Values estimated by a neural network for materials that may not exist:

[ML-r2SCAN+rVV10] rhombohedral RbLaO2(10-14) deposited on orthorhombic LaGaO3(110) (remark: this method failed a lab check): interfacial work of separation = 0.98 J/m²
[ML-r2SCAN+U and HSE06] orthorhombic MnSeO4 [Pnma]: ion-clamped dielectric constant = 3.07
[ML-r²SCAN] trigonal BaSrV4N8 (barium strontium vanadium nitride) [P-31m]: CBM effective mass = 2.10 m₀
[ML-r²SCAN] tetragonal GeRuO4 [P-42m]: mean linear CTE at 300 K = 4.3 ppm/°C
[ML-HSE06] C5H3AgBrNO3S [C2/c]: estimated energy gap = 3.64 eV
[ML-r²SCAN] tetragonal Hf-Ta-In-Ir compound HfTa4InIr2 [I4/mmm]: electrical resistivity at 300 K = 40.3 μΩ cm
[ML-r²SCAN] orthorhombic Ta2VN5 (tantalum vanadium nitride) [Cmc21], neutral vacant N site, N-rich: E_f = 1.69 eV
[ML-HSE06 + spin-orbit coupling] AlSb/Al0.6875Ga0.3125As0.5625Sb0.4375 heterojunction, (001) orientation, at the in-plane lattice constant of InP (remark: this method failed a lab check): valence band step from Al0.6875Ga0.3125As0.5625Sb0.4375 to AlSb = 0.39 eV
[ML-r2SCAN+rVV10 with HSE06 band edges] tetragonal Zr2Ni(110) contact to tetragonal CdZnTe2(100) [zincblende (110)] (remark: this method failed a lab check): n-SBH = 0.50 eV
[ML-RPBE] tetragonal Pt-Sn compound Pt5Sn2 [P4/mmm], (113) surface: chlorine adsorption energy calculated with the RPBE functional = -0.56 eV
[ML-r²SCAN] orthorhombic LiAgS2 (lithium silver sulfide) [Cccm], (110) surface: work function = 4.88 eV
[ML-r2SCAN+rVV10 with HSE06 band edges] film of NiAl(110) on Hf-ended SrHfO3(101) (orthorhombic perovskite structure): n-SBH = 2.50 eV
[ML-r2SCAN+U and HSE06] monoclinic SrAg2MnV2O8 [C2/c]: εs = 13.1
[ML-r²SCAN] monoclinic Bi2IrO7 (bismuth iridium oxide) [Pc], (010) surface: surface energy γ = 0.60 J/m²
[ML-r2SCAN+rVV10 with HSE06 band edges] tetragonal AlInAs2(100) [zincblende (110)]/cubic BaO(100) heterojunction: valence band step from BaO to AlInAs2 = 1.39 eV
[ML-r²SCAN] a-Nb2O5–TiO2–ZrO2 (43.9 mol% Nb2O5, 40.3 mol% TiO2, 15.8 mol% ZrO2) (remark: a learned potential made the glass): static dielectric constant ε0 = 25.8